Surrogate-model predictions

Ir(111)/SrPd$_{2}$(111) | ML-estimated r²SCAN+rVV10 | W$_{sep}$: 3 J/m^2
BaO$_{2}$(001)/CuGaO$_{2}$(01$\bar{1}$2) | ML-estimated r²SCAN+rVV10 | W$_{sep}$: 0.6 J/m^2
Al$_{4}$C$_{3}$(0001)/SrCaSn(001) | ML-estimated r²SCAN+rVV10 | W$_{sep}$: 0.8 J/m^2
Nb$_{3}$B$_{4}$(001)/InGaSb$_{2}$(100) [zincblende (110)] | ML-estimated r²SCAN+rVV10 (remark: this method failed a lab check: work of separation) | W$_{sep}$: 2.6 J/m^2
Co$_{2}$Al$_{9}$(011)/FeCo(110) | ML-estimated r²SCAN+rVV10 | W$_{sep}$: 3.7 J/m^2
RuGa$_{2}$(001)/LiI(110) | ML-estimated r²SCAN+rVV10 | W$_{sep}$: 0.9 J/m^2
HfTe$_{5}$(010)/ZrSiO$_{4}$(100) | ML-estimated r²SCAN+rVV10 (remark: this method failed a lab check: work of separation) | W$_{sep}$: 0.2 J/m^2
Zr$_{5}$Al$_{3}$C(0001)/Pt(111) | ML-estimated r²SCAN+rVV10 | W$_{sep}$: 5.1 J/m^2
C2/m NbAs2(001) on P42/mnm IrO2(110) | ML-estimated r²SCAN+rVV10 | W$_{sep}$: 3.6 J/m^2
TaGe$_{2}$(0001)/K$_{3}$As(0001) | ML-estimated r²SCAN+rVV10 (remark: this method failed a lab check: work of separation) | W$_{sep}$: 0.7 J/m^2
Pnnm CrB4(001) on Pmc21 AlInN2(010) [wurtzite (10-10)] | ML-estimated r²SCAN+rVV10 (remark: this method failed a lab check: work of separation) | W$_{sep}$: 2.4 J/m^2
YSi(010)/CaAg(010) | ML-estimated r²SCAN+rVV10 | W$_{sep}$: 1.1 J/m^2